Estimated by a model fitted to DFT

Task: estimate the surrogate r²SCAN+rVV10 result for Nb2AlC(0001)/TlI(010) (remark: this method failed a lab check: work of separation).
Answer: ideal work of separation 1.29 J/m2

Task: estimate the surrogate r²SCAN+rVV10 result for Cmcm ZrSi(010) on Pnma Ni2Si(001).
Answer: ideal work of separation 3.24 J/m2